Output of a DFT surrogate for possibly hypothetical materials:

crystal; space group; method; result
Ag₃CrY₄; P4/mmm; ML-r²SCAN; width of hyperbolic range 0.000 eV
As₅LaLi₂Zn₅; P2₁; ML-r²SCAN; largest shear d 13.7 pC/N